Estimates from a network trained on simulations for materials that may not exist

ML-r²SCAN and r²SCAN+rVV10 predicts that InAl$_{4}$Sb$_{5}$ in Imm2 has an electronic polarisability of 54.0 Å³ per formula unit.
ML-HSE predicts that CaTcF6 in C2 has an electronic polarisability of 8.2 Å³ per formula unit.
ML-r²SCAN and HSE06 predicts that Ba$_{2}$AlNbO$_{6}$ in P6$_{3}$mc has an electronic polarisability of 16.5 Å³ per formula unit.
ML-HSE gives Sr$_{2}$BiAlS$_{5}$ in Cmc2$_{1}$ an electronic polarisability of 31.9 Å³ per formula unit.
ML-r²SCAN and r²SCAN+rVV10 gives Zr$_{4}$Cu$_{7}$AgSe$_{8}$S$_{4}$ in Cm an electronic polarisability of 63.0 Å³ per formula unit.
ML-HSE predicts that C9H10CuN6O in P-1 has an electronic polarisability of 25.7 Å³ per formula unit.
ML-HSE predicts that TbSbO$_{3}$ in Pnma has an electronic polarisability of 9.4 Å³ per formula unit.
ML-HSE gives GdScNb$_{4}$Pd$_{2}$O$_{15}$ in P$\bar{4}$m2 an electronic polarisability of 39.2 Å³ per formula unit.
ML-r²SCAN+U and HSE06 predicts that SrCrF$_{5}$ in P2$_{1}$2$_{1}$2$_{1}$ has an electronic polarisability of 6.7 Å³ per formula unit.
ML-r²SCAN+U and HSE06 predicts that LaC$_{3}$(AlO$_{3}$)$_{4}$ in R32 has an electronic polarisability of 20.9 Å³ per formula unit.
ML-HSE predicts that Ta$_{3}$BiCl$_{4}$O$_{8}$ in Cc has an electronic polarisability of 37.2 Å³ per formula unit.
ML-r²SCAN+U and PBEsol+U predicts that hexagonal perovskite Ba$_{3}$Cr$_{2}$WO$_{9}$ has an electronic polarisability of 28.7 Å³ per formula unit.
ML-HSE predicts that K$_{2}$OsO$_{3}$ in P6$_{3}$/m has an electronic polarisability of 10.9 Å³ per formula unit.
ML-r²SCAN gives BaGd2O4 in Pnma an electronic polarisability of 14.0 Å³ per formula unit.
ML-r²SCAN predicts that C$_{8}$H$_{8}$OS$_{2}$ in P$\bar{1}$ has an electronic polarisability of 21.5 Å³ per formula unit.
ML-r²SCAN gives Fr$_{4}$Tb$_{3}$Hg$_{2}$Se$_{3}$F$_{25}$ in P2$_{1}$/m an electronic polarisability of 49.8 Å³ per formula unit.
ML-r²SCAN gives Ag$_{2}$Se$_{2}$O$_{7}$ in P$\bar{1}$ an electronic polarisability of 17.4 Å³ per formula unit.
ML-HSE predicts that BeTiN$_{2}$ in Pnma has an electronic polarisability of 5.91 Å³ per formula unit.
ML-r²SCAN and r²SCAN+rVV10 predicts that TlF$_{2}$ in Pnna has an electronic polarisability of 5.78 Å³ per formula unit.
ML-r²SCAN predicts that In$_{3}$YP$_{4}$ in P6$_{1}$ has an electronic polarisability of 36.8 Å³ per formula unit.
ML-HSE predicts that Tl$_{2}$WF$_{6}$ in P2$_{1}$/c has an electronic polarisability of 14.7 Å³ per formula unit.
ML-r²SCAN gives AlSb in F$\bar{4}$3m an electronic polarisability of 10.2 Å³ per formula unit.
ML-HSE predicts that CuInF$_{6}$ in Fm$\bar{3}$m has an electronic polarisability of 10.1 Å³ per formula unit.
ML-HSE predicts that Sr$_{3}$AlCNCl$_{2}$ in Pnma has an electronic polarisability of 20.9 Å³ per formula unit.
ML-r²SCAN gives SiI in F$\bar{4}$3m an electronic polarisability of 12.2 Å³ per formula unit.
ML-HSE predicts that TaTeO4 in C2 has an electronic polarisability of 11.9 Å³ per formula unit.
ML-HSE gives MgIn$_{4}$S$_{7}$ in P$\bar{3}$m1 an electronic polarisability of 41.3 Å³ per formula unit.
ML-HSE gives CrTiWO6 in P42nm an electronic polarisability of 14.7 Å³ per formula unit.
ML-HSE predicts that InAlP$_{2}$O$_{8}$ in P222 has an electronic polarisability of 12.8 Å³ per formula unit.
ML-r²SCAN and r²SCAN+rVV10 gives Mg$_{5}$Se$_{3}$S$_{2}$ in I4/mmm an electronic polarisability of 27.5 Å³ per formula unit.
ML-r²SCAN gives Ba$_{3}$Mg$_{2}$Cu$_{2}$P$_{2}$F$_{10}$ in R3 an electronic polarisability of 33.1 Å³ per formula unit.
ML-r²SCAN and r²SCAN+rVV10 predicts that Cs$_{2}$ThCl$_{6}$ in P$\bar{3}$m1 has an electronic polarisability of 27.1 Å³ per formula unit.